# Output of a DFT surrogate for real and hypothetical materials

When C24H20Re2N4O10 in P-1, No. 2 is calculated with ML-r2SCAN + SOC, the conduction-band spin-splitting coefficient α is 0.000 eV Å.